ML-DFT (r2SCAN) predicts that Ca2Au3Mg2 [Cmcm, #63] has a spectral reflectance R(λ) at 633 nm of 73.7 %. ML-r²SCAN+SOC gives La2CoInO6 [P21/c, #14] an electronic band gap at the r2SCAN+SOC level of 1.74 eV. ML-r²SCAN+rVV10 gives Y4HfO2 [Cmcm, #63] a total solar absorptance of an opaque surface of 51.0 %. ML-r²SCAN+rVV10 gives MnZrSe3 [P-31c, #163] an estimated volume deformation potential of the minimum direct band gap of 3.79 eV.